Machine-learning estimates for known or invented materials (not simulated directly).

According to ML-r2SCAN+rVV10, the SrSe(211) surface in Pm3̄m, cubic has a specific surface energy of 0.54 J/m2.